Surrogate-model predictions

surrogate HSE06 run on monoclinic HfO2, single Cr interstitial paired with C substituting for O at nearest-neighbour distance finished: charge-conserving binding energy for C_O(-1) + Cr_i(+1) → C_O–Cr_i(0) = 2.45 eV